Machine-learning estimates, not calculations

We ran ML-r2SCAN+rVV10 on Co(101̄0) (P6₃/mmc) grown on RbCaF₃(110) (Pm3̄m) (remark: this method failed a lab check: work of separation) and found that its work of separation is 0.67 J/m².

When W₅Si₃(100) (I4/mcm) grown on RuSb₂(101) (Pnnm) is calculated with ML-r2SCAN+rVV10 (remark: this method failed a lab check: work of separation), the work of separation is 2.55 J/m².

We ran ML-r2SCAN+rVV10 on Y₅Ge₃(101̄0) (P6₃/mcm) grown on PbBrF(001) (P4/nmm) (remark: this method failed a lab check: work of separation) and found that its work of separation is 1.46 J/m².

When I-42d CdSnAs2(110) on P63mc CdSe(11-20) is calculated with ML-r2SCAN+rVV10, the work of separation is 0.47 J/m².

When Ag(100) (Fm3̄m) grown on Cu₃VS₄(100) (P4̄3m) is calculated with ML-r2SCAN+rVV10 (remark: this method failed a lab check: work of separation), the work of separation is 1.13 J/m².

When Co(0001) (P6₃/mmc) grown on CaCO₃(0001) (R3̄c) is calculated with ML-r2SCAN+rVV10 (remark: this method failed a lab check: work of separation), the work of separation is 0.8 J/m².

We ran ML-r2SCAN+rVV10 on Fd-3m YRh2(111) on Pnma MoO3(100) (remark: this method failed a lab check: work of separation) and found that its work of separation is 3.62 J/m².

When P4/mcc NbTe4(111) on Fd-3m YIr2(111) is calculated with ML-r2SCAN+rVV10, the work of separation is 2.49 J/m².

We ran ML-r2SCAN+rVV10 on a Rh(111)/C-terminated tungsten carbide-type WC(0001) stack (remark: this method has passed no lab check, and failed one on pairs that react) and found that its work of separation is 5.58 J/m².

We ran ML-r2SCAN+rVV10 on TiH₂(112) (I4/mmm) grown on ZrB₁₂(100) (Fm3̄m) and found that its work of separation is 3.11 J/m².

We ran ML-r2SCAN+rVV10 on P63/mmc La(0001) on I-42d CuAlSe2(110) (remark: this method failed a lab check: work of separation) and found that its work of separation is 1.65 J/m².

We ran ML-r2SCAN+rVV10 on P-3m1 Tm2O2S(0001) on F-43m BP(100) and found that its work of separation is 2.15 J/m².

We ran ML-r2SCAN+rVV10 on an Os(0001)/rhombohedral trifluoride-type AlF₃(112̄0) stack (remark: this method failed a lab check: a work of adhesion's change between two substrates) and found that its work of separation is 0.36 J/m².

When P6/mmm SrPd5(10-10) on P4/mbm V3B2(110) is calculated with ML-r2SCAN+rVV10, the work of separation is 4.85 J/m².

When Sn(110) (I4₁/amd) grown on Bi(011̄2) (R3̄m) is calculated with ML-r2SCAN+rVV10, the work of separation is 0.8 J/m².

We ran ML-r2SCAN+rVV10 on PtCoO₂(0001) (R3̄m) grown on AlPO₄(0001) (P3₁21) (remark: this method failed a lab check: work of separation) and found that its work of separation is 2.7 J/m².

When CaO₂(001) (I4/mmm) grown on SrGeTeO₆(112̄0) (P312) is calculated with ML-r2SCAN+rVV10, the work of separation is 0.73 J/m².

We ran ML-r2SCAN+rVV10 on P-31c Ti6O(0001) on F-43m HoNiSb(110) (remark: this method failed a lab check: work of separation) and found that its work of separation is 3 J/m².

When In(101) (I4/mmm) grown on LaPt₂(111) (Fd3̄m) is calculated with ML-r2SCAN+rVV10, the work of separation is 2.13 J/m².

We ran ML-r2SCAN+rVV10 on NbIr(100) (P4/mmm) grown on RbTmS₂(101̄1) (R3̄m) (remark: this method failed a lab check: work of separation) and found that its work of separation is 1.52 J/m².

When Pt₂B(0001) (P6₃/mmc) grown on Ti₃AlC₂(0001) (P6₃/mmc) is calculated with ML-r2SCAN+rVV10, the work of separation is 5.98 J/m².

We ran ML-r2SCAN+rVV10 on PtTe(0001) (R3̄m) grown on TlF₃(101) (Pnma) (remark: this method failed a lab check: work of separation) and found that its work of separation is 0.75 J/m².

When Ni₃Sn₄(001) (C2/m) grown on KAs(001) (P2₁2₁2₁) is calculated with ML-r2SCAN+rVV10 (remark: this method failed a lab check: work of separation), the work of separation is 0.62 J/m².

We ran ML-r2SCAN+rVV10 on K₂Te(110) (Fm3̄m) grown on Cu₂CdSnS₄(001) (I4̄2m) and found that its work of separation is 0.61 J/m².